These calculated values have been blurred a little, so none is exact

approximate hybrid DFT (HSE06) gives a pair made of Se on the P site and O on the P site in cubic InP in F-43m an association energy ((O_{P}-Se_{P})^{2+} formed from O_{P}^{1+} + Se_{P}^{1+}, > 0 is attractive) of -0.12 eV.